Estimated by a model fitted to DFT

film of LaNi$_{2}$(111) on Sr$_{4}$P$_{2}$O(101); ML-estimated r²SCAN+rVV10 (remark: this method failed a lab check: work of separation); separation work 1.3 J m-2
Sc(0001) on La2O3(0001) (A-type sesquioxide structure); ML-estimated r²SCAN+rVV10 (remark: this method failed a lab check: a work of adhesion's change between two substrates); ideal work of separation (W$_{sep}$) 1.8 J m-2
film of copper(100) on NbPd$_{3}$(101); ML-estimated r²SCAN+rVV10; separation work 3.5 J m-2
film of NbPd$_{3}$(101) on V$_{8}$N(100); ML-estimated r²SCAN+rVV10; separation work 4.8 J m-2
P63/mmc TiSe(10-10) on I4/mmm Rb2CaH4(001); ML-estimated r²SCAN+rVV10 (remark: this method failed a lab check: work of separation); separation work 0.2 J m-2
P6/mmm MgB2(10-11) on Fm-3m Rh(100); ML-estimated r²SCAN+rVV10; separation work 4.3 J m-2
Pm-3m ZrRu(100) on P63/mmc Tb(0001); ML-estimated r²SCAN+rVV10; separation work 4.3 J m-2
film of bismuth oxytelluride (112) on neodymium oxide (01$\bar{1}$1); ML-estimated r²SCAN+rVV10; separation work 0.9 J m-2